Rough figures, taken from calculations and perturbed at random

Crystal & Space group & System & Functional & Result \\
\hline
alpha-quartz silicon(IV) oxide & P3221 & C(Si)-Ga(Si) complex & approximate HSE06 & binding energy (positive if they attract) (between neutral defects) 1.69 eV \\
diamond cubic Si & Fd-3m & Ge on Si's site next to Zn on Si's site & approximate HSE06 & binding energy (positive if they attract) (Ge_Si(0) + Zn_Si(+1) → Ge_Si–Zn_Si(+1)) -0.47 eV \\